A fitted model's guesses for real and hypothetical materials (not first-principles results):

| Crystal | Functional | Valence offset (film less substrate) [eV] |
|---|---|---|
| CdTe(110) [F4̄3m] with a Nb₂O₅(100) [C2/c] overlayer | ML-r²SCAN+rVV10 with HSE06 band edges | -3.1 |
| InGaSb₂(001) [P4̄m2] [zincblende (100)] with a NaCl(100) [Fm3̄m] overlayer | ML-r²SCAN+rVV10 with HSE06 band edges | -4.0 |
| LiNbO₂(0001) [P6₃/mmc] with an AlSb(110) [F4̄3m] overlayer | ML-r²SCAN+rVV10 with HSE06 band edges | -0.9 |
| Pnma GeSe(100) on Fd-3m N(111), fit 2 | ML-r²SCAN+rVV10 with HSE06 band edges | 3.0 |
| ThOS(001) [P4/nmm] with a Rb₂S₃(100) [Cmc2₁] overlayer, fit 2 | ML-r²SCAN+rVV10 with HSE06 band edges | 0.7 |
| BaSi₂O₅(100) [Pnma] with a MgCl₂(0001) [P3̄m1] overlayer, fit 2 | ML-r²SCAN+rVV10 with HSE06 band edges | -2.9 |
| PbS(110) [Fm3̄m] with an In₂Si₂O₇(110) [C2/m] overlayer | ML-r²SCAN+rVV10 with HSE06 band edges | -3.4 |
| GeS(100) [Pnma] with a BaSnF₆(101̄0) [R3̄] overlayer | ML-r²SCAN+rVV10 with HSE06 band edges | -6.0 |
| CaTe(100) [Fm3̄m] with an InGaAs₂(001) [P4̄m2] [zincblende (100)] overlayer | ML-r²SCAN+rVV10 with HSE06 band edges | 0.7 |
| Bi₂Se₃(0001) [R3̄m] with a Cu₂CdSiTe₄(001) [I4̄2m] overlayer | ML-r²SCAN+rVV10 with HSE06 band edges | 1.0 |
| Fm-3m GeTe(110) on I4/mmm Rb2CaH4(001) | ML-r²SCAN+rVV10 with HSE06 band edges | 1.1 |
| BiVO₄(010) [C2/c] with an In₂O₃(100) [Ia3̄] overlayer | ML-r²SCAN+rVV10 with HSE06 band edges | -0.3 |
| P42/mnm GeO2(110) on Pnma SrH2(011) | ML-r²SCAN+rVV10 with HSE06 band edges | -1.1 |
| MoS₂(0001) [P6₃/mmc] with an InGaP₂(001) [P4̄m2] [zincblende (100)] overlayer | ML-r²SCAN+rVV10 with HSE06 band edges | 0.8 |
| MoTe₂(0001) [P6₃/mmc] with an AlN(101̄0) [P6₃mc] overlayer | ML-r²SCAN+rVV10 with HSE06 band edges | -1.5 |
| PbTe(110) [Fm3̄m] with a CaSc₂O₄(001) [Pnma] overlayer | ML-r²SCAN+rVV10 with HSE06 band edges | -2.5 |
| LiAlSi(110) [F4̄3m] with a RbCaF₃(100) [Pm3̄m] overlayer | ML-r²SCAN+rVV10 with HSE06 band edges | -6.5 |
| Sr₂Nb₂O₇(010) [Cmc2₁] with a ZnSiAs₂(110) [I4̄2d] overlayer | ML-r²SCAN+rVV10 with HSE06 band edges | 3.7 |
| PbSe(100) [Fm3̄m] with a RuAl₂(101) [Fddd] overlayer | ML-r²SCAN+rVV10 with HSE06 band edges | 0.7 |
| SiS₂(010) [Ibam] with a GaSe(0001) [P6̄m2] overlayer | ML-r²SCAN+rVV10 with HSE06 band edges | 1.5 |
| P63/m Ba4Ta2O9(0001) on I-42d SiO2(101) | ML-r²SCAN+rVV10 with HSE06 band edges | 4.9 |
| Cd₂GeAs₄(001) [Pnma] with an AlN(101̄0) [P6₃mc] overlayer | ML-r²SCAN+rVV10 with HSE06 band edges | -2.2 |
| CaPtO₃(010) [Cmcm] with a CuCl(110) [F4̄3m] overlayer | ML-r²SCAN+rVV10 with HSE06 band edges | 0.5 |
| Sr₃P₂O₈(0001) [R3̄m] with a LaTaO₄(001) [P2₁/c] overlayer | ML-r²SCAN+rVV10 with HSE06 band edges | 0.3 |